{"compound": "Sn₃Rh₆Y₂", "space_group": "P6̄2m, #189", "method": "ML-r2SCAN", "imaginary part of the interband dielectric function at 0.5 eV": 71}